## amorphous Al44La39Si10Ti7 oxide
an ML model of a learned potential results
density (d): 4.44 g/cm^3

## glassy Si$_{0.48}$Y$_{0.27}$Al$_{0.23}$Ti$_{0.02}$O$_{1.27}$N$_{0.32}$
an ML model of a learned potential results
density (d): 3.45 g/cm^3

## glassy Si$_{0.62}$Al$_{0.38}$O$_{1.14}$N$_{0.44}$
an ML model of a learned potential results
density (d): 2.69 g/cm^3

## amorphous Ge20Te64Se16
an ML model of a learned potential results
density (d): 5.13 g/cm^3